Q: What does ML-HSE06 give for I at the Se position (I_{Se}) in ScSe2 (space group No. 12) (remark: further charges may be stable)?
A: The transition level above valence band (+1/0) is 0.9 eV.

Task: estimate the ML-r²SCAN+rVV10 with HSE06 band edges result for P vacancy in Sr4P2O (space group I4/mmm) (remark: further charges may be stable).
Answer: transition level above valence band (+1/0) 1.9 eV

Task: estimate the ML-r²SCAN with HSE06 band edges result for Sb at the Sn position (Sb_{Sn}) in ordered Sn0.75Ge0.25O2 (space group No. 71) (remark: further charges may be stable).
Answer: transition level above valence band (+1/0) 2.9 eV

Q: What does ML-r²SCAN with HSE06 band edges give for Nb at the Sr position (Nb_{Sr}) in Sr3GeO5 (space group No. 130) (remark: further charges may be stable)?
A: The transition level above valence band (+1/0) is 3.6 eV.

Task: estimate the ML-HSE06 result for Si at the As position (Si_{As}) in K2Be5As4 (space group No. 63) (remark: further charges may be stable).
Answer: transition level above valence band (+1/0) 0.0 eV

Task: estimate the ML-r²SCAN with HSE06 band edges result for Cl at the O position (Cl_{O}) in CrNbO3 (space group No. 12) (remark: further charges may be stable).
Answer: transition level above valence band (+1/0) 0.9 eV

Task: estimate the ML-HSE06 result for interstitial Se in Na2LiPSe4 (space group I-4) (remark: further charges may be stable).
Answer: transition level above valence band (+1/0) 0.5 eV

Q: What does ML-HSE06 give for F at the O position (F_{O}) in MgTi2O2(PO4)2 (space group No. 14) (remark: further charges may be stable)?
A: The transition level above valence band (+1/0) is 3.7 eV.

Task: estimate the ML-r²SCAN with HSE06 band edges result for Cr at the Zn position (Cr_{Zn}) in BaZn2(AsO4)2 (space group No. 14) (remark: further charges may be stable).
Answer: transition level above valence band (+1/0) 3.5 eV

Q: What does ML-r²SCAN with HSE06 band edges give for Cl at the Se position (Cl_{Se}) in Bi2SeS2 (space group No. 71) (remark: further charges may be stable)?
A: The transition level above valence band (+1/0) is 1.1 eV.

Q: What does ML-HSE06 give for a vacant H site (Va_{H}) in B6H10 (space group No. 36) (remark: further charges may be stable)?
A: The transition level above valence band (+1/0) is 1.9 eV.

Q: What does ML-HSE06 give for Sr on Ag's site in Ag2In2SeS3 (space group C2) (remark: further charges may be stable)?
A: The transition level above valence band (+1/0) is 1.4 eV.